Neural-network predictions for known or invented materials (not first-principles results):

With ML-DFT-r2SCAN, we obtain for Cs₂Ca₃NpS₆ (P1, No. 1) an average volume per atom of 28.6 Å³/atom.

With ML-DFT-r2SCAN, we obtain for SrCa₂V₂O₈ (P3̄1c, No. 163) an average volume per atom of 13.7 Å³/atom.

Calculations on Fr₂Hg(HfO₃)₂ (C2/m, No. 12) with ML-DFT-r2SCAN yield an average volume per atom of 19.4 Å³/atom.

With ML-DFT-r2SCAN, we obtain for Ba₂Ca₃Y₃Al₂N₁₀ (P4/mmm, No. 123) an average volume per atom of 15.3 Å³/atom.